Surrogate-model predictions

monoclinic ZrO<sub>2</sub>, tungsten substituting for zirconium adjacent to hafnium substituting for zirconium; surrogate hybrid DFT (HSE06); binding energy E<sub>b</sub> (neutral pair from neutral constituents, positive = bound) 0.02 eV
corundum (Al<sub>2</sub>O<sub>3</sub>), magnesium substituting for aluminum adjacent to beryllium substituting for aluminum; ML-estimated hybrid DFT (HSE06) (remark: shallow levels aren't counted); ε(-/2-) − E<sub>v</sub> 1.84 eV
HfZrO4 (space group Pc), Y on Zr's site next to Zn on Zr's site, an ordered alloy; ML-predicted hybrid DFT (HSE06) (remark: shallow levels aren't counted); ε(0/-) − E<sub>v</sub> 0.86 eV
4H-SiC, vanadium substituting for silicon adjacent to gallium substituting for silicon; ML-predicted hybrid DFT (HSE06); binding energy E<sub>b</sub> (Ga<sub>Si</sub> (q = -1) + vanadium<sub>Si</sub> (q = 0) -> (Ga<sub>Si</sub>-vanadium<sub>Si</sub>) (q = -1), positive = bound) 0.13 eV
diamond-cubic Si, interstitial indium (In<sub>i</sub>) diffusion, 1- charge state; estimated DFT (r2SCAN); migration barrier 1.04 eV
wurtzite AlN (space group P6<sub>3</sub>mc), beryllium interstitial defect adjacent to magnesium substituting for aluminum; estimated hybrid DFT (HSE06) (remark: shallow levels aren't counted); ε(+/-) − E<sub>v</sub> 4.51 eV
wurtzite GaN, lithium interstitial defect adjacent to antisite gallium on the nitrogen sublattice; estimated hybrid DFT (HSE06); binding energy E<sub>b</sub> (Ga<sub>N</sub> (q = +1) + Li<sub>i</sub> (q = +1) -> (Ga<sub>N</sub>-Li<sub>i</sub>) (q = +2), positive = bound) -0.12 eV
alpha-quartz SiO<sub>2</sub> (space group P3<sub>2</sub>21), potassium substituting for silicon adjacent to germanium substituting for silicon; ML-estimated hybrid DFT (HSE06) (remark: shallow levels aren't counted); ε(+/0) − E<sub>v</sub> 1.56 eV
polar orthorhombic HfO<sub>2</sub> (space group Pca2<sub>1</sub>), manganese substituting for hafnium adjacent to carbon substituting for hafnium; ML-hybrid DFT (HSE06); binding energy E<sub>b</sub> (C<sub>Hf</sub> (q = +2) + Mn<sub>Hf</sub> (q = +1) -> (C<sub>Hf</sub>-Mn<sub>Hf</sub>) (q = +3), positive = bound) 0.81 eV
cubic diamond (C), interstitial carbon adjacent to ruthenium on a lattice site; surrogate hybrid DFT (HSE06); binding energy E<sub>b</sub> (Ru<sub>C</sub> (q = 0) + C<sub>i</sub> (q = -1) -> (Ru<sub>C</sub>-C<sub>i</sub>) (q = -1), positive = bound) 5.46 eV
diamond-cubic Ge (space group Fd-3m), cobalt interstitial defect adjacent to bismuth on a lattice site; ML-estimated hybrid DFT (HSE06) (remark: shallow levels aren't counted); ε(2+/0) − E<sub>v</sub> 0.63 eV
periclase (MgO), phosphorus substituting for oxygen adjacent to lithium substituting for magnesium; estimated hybrid DFT (HSE06); binding energy E<sub>b</sub> (Li<sub>Mg</sub> (q = -1) + P<sub>O</sub> (q = 0) -> (Li<sub>Mg</sub>-P<sub>O</sub>) (q = -1), positive = bound) 0.42 eV
bixbyite In<sub>2</sub>O<sub>3</sub>, titanium substituting for indium adjacent to rhenium substituting for indium; surrogate hybrid DFT (HSE06); binding energy E<sub>b</sub> (Re<sub>In</sub> (q = +4) + Ti<sub>In</sub> (q = +1) -> (Re<sub>In</sub>-Ti<sub>In</sub>) (q = +5), positive = bound) -1.05 eV
zinc-blende SiGe, beryllium substituting for germanium adjacent to aluminum substituting for germanium, alloy in an ordered configuration; estimated hybrid DFT (HSE06) (remark: shallow levels aren't counted); ε(-/2-) − E<sub>v</sub> 0.22 eV
h-BN, nitrogen vacancy adjacent to niobium substituting for boron; ML-estimated hybrid DFT (HSE06); binding energy E<sub>b</sub> (neutral pair from neutral constituents, positive = bound) 4.31 eV
MoS2 (space group P63/mmc), Lu migration by the interstitial mechanism, bulk 2H, charge +3; ML-DFT (r2SCAN); migration barrier 1.47 eV
hexagonal La<sub>2</sub>O<sub>3</sub>, interstitial scandium (Sc<sub>i</sub>) diffusion, 3+ charge state; ML-DFT (r2SCAN); migration barrier 1.4 eV
cubic Sc<sub>2</sub>O<sub>3</sub> (space group Ia-3), carbon interstitial defect adjacent to strontium substituting for scandium; surrogate hybrid DFT (HSE06); binding energy E<sub>b</sub> (Sr<sub>Sc</sub> (q = -1) + C<sub>i</sub> (q = 0) -> (Sr<sub>Sc</sub>-C<sub>i</sub>) (q = -1), positive = bound) 0.35 eV
beta-Ga<sub>2</sub>O<sub>3</sub>, phosphorus substituting for gallium adjacent to lithium substituting for gallium; ML-estimated hybrid DFT (HSE06); binding energy E<sub>b</sub> (neutral pair from neutral constituents, positive = bound) 6.37 eV